Estimates, from a fitted model

Among its properties, Fe0.89Co0.11Si has an ML-estimated lattice part of the thermal conductivity of 7.6 W/(m K). At ambient conditions the ML-estimated lattice thermal conductivity of BaPt4.9Os0.1 is 3.06 W/(m K).